Estimated by a model fitted to DFT

Task: estimate the surrogate HSE06 hybrid DFT result for Ti substituting for Hf next to Ta substituting for Hf in monoclinic hafnium oxide [P2₁/c] (remark: shallow levels aren't counted).
Answer: transition level above valence band (+1/0) 3.48 eV

Q: What does estimated HSE06 hybrid DFT give for an interstitial H atom next to S substituting for Si in 4H-silicon carbide?
A: The binding energy (positive if they attract) (Fermi level at mid-gap) is 1.31 eV.